Estimates, from a fitted model

For each compound: ML-estimated band gap [eV]; ML-estimated Debye temperature [kelvins]
CdCa2TeS6 (P21/c): 2.14 263
PSI: 2.31 153
YEuTe2O9: 3.23 382
Ge0.1Mg0.9Se0.9Te0.1: 2.82 305
Ag6WC2O9 (P21/c): 2.55 216
Cs2NaScBr6: 4.31 158
SrNb2P2S11 (R-3m): 1.83 242
CeS2Se: 1.66 252
InLiB14: 1.69 1013
Sr2ErSbS6: 1.76 266
NbMn3RbSe5O16: 3.03 303
Sn2SbS2F3: 2.18 203
Al2SrBi2O7: 3.65 319
CaLiAl0.9Fe0.1F6: 6.25 500
ZnSrGeS4: 3.44 287
LuLiSe2: 2.93 242